Estimates, from a fitted model

Columns: ML-estimated lattice parameter [nm]; ML-estimated shear modulus G [GPa]; ML-estimated mean atomic volume [Å³]
Cd3ZnCl [Pm-3m], 0.4884, 13.6, 23.6
As7Ru12Ti2 [P-6], 0.811, 83, 14.44
KMgBe2B2S6F [#163], 0.639, 21.1, 18.88
NaHg2BrO2 [#180], 0.5894, 14.4, 19.52
LiCo3Mg2O8 [#227], 0.790, 63, 9.66
Sr2Na0.24Li2.76C6N6O6F [#176], 0.713, 25.4, 10.96
Na3IrBrO4 [P213], 0.777, 17.3, 15.94
Sm2NiGa4Ge2 [#139], 0.4203, 40.0, 18.90
Fe6SrO11 [#194], 0.5903, 73, 10.73
Ge7TiIr3 [#167], 0.683, 80, 16.12
Na7Sn13 [#166], 0.4959, 12.0, 29.4
Mn2Si5 [#127], 0.660, 111, 12.57
YbIr3Ge7 [#167], 0.809, 66, 17.09
NaEu(WO4)2 [#88], 0.5932, 41.9, 12.91
SrSb4Rh6 [P-6m2], 0.755, 60, 18.06
SrYTi4N7 [#186], 0.5228, 114, 11.89
Na4Cl2O [I4/mmm], 0.4391, 18.0, 19.60
CaCoSO [#186], 0.4023, 32.0, 16.96
LuGe2Pd2 [#139], 0.4161, 35.5, 17.54
AgSi0.89Sn0.11 [#198], 0.834, 32.4, 17.73
YbTi6Sn6 [#191], 0.664, 63, 20.2
Ba4Cu3Si20 [#223], 1.026, 41.9, 20.3
Nd3Co2Zr2N3 [#139], 0.4059, 63, 16.77
TaMo [Im-3m], 0.3113, 86, 16.65
Ti0.8V0.2S [#194], 0.3686, 82, 15.00
Na2SrGeSe4 [#161], 0.847, 13.5, 26.2
NaInS1.85Se0.15 [#166], 0.3895, 28.5, 21.1
Ca6Mg23 [#225], 0.882, 20.2, 27.1
BaMnSn [P4/nmm], 0.4746, 20.0, 30.6
V3LuO9 [R-3], 0.889, 27.2, 14.65
Sr6Ta9S22Se2 [R-3], 0.891, 29.5, 21.9
Ti6FePt [#221], 0.4963, 56, 15.63